Surrogate-model predictions

[surrogate r2SCAN+rVV10] Pb2ZrTiO6 (110) [perovskite (100)] on a LiCl (100) substrate: work of separation = 0.64 J/m²
[surrogate r2SCAN+rVV10] Fm-3m MgO(100) on R-3m CsICl2(11-20): work of separation = 0.31 J/m²